(201)-oriented As3GdO9 surface in C2/m, from the bulk band edges; ML-DFT-HSE06; IP: 9.18 eV
Ag2Sc2GeS6 in C2/m, (11-1) surface, from the bulk band edges; ML-DFT-HSE06; IP: 6.35 eV
AgMgNaF6 in C2/c, (011) surface, from the bulk band edges; ML-DFT-HSE06; IP: 9.98 eV
(112)-oriented O4VY surface in I41/a, from the bulk band edges; ML-DFT-r2SCAN; IP: 7.61 eV
(010)-oriented As2Fr2Ti surface in Ibam, from the bulk band edges; ML-DFT-HSE06; IP: 2.26 eV
(331)-oriented ILiO6Sr2 surface in Fm-3m, from the bulk band edges; ML-DFT-r2SCAN; IP: 5.44 eV
(102)-oriented Au2MgS4Sn surface in P-4, from the bulk band edges; ML-r2SCAN+rVV10; IP: 6.36 eV
BiIn2Te4 in P4/nnc, (100) surface, from the bulk band edges; ML-DFT-HSE06; IP: 5.89 eV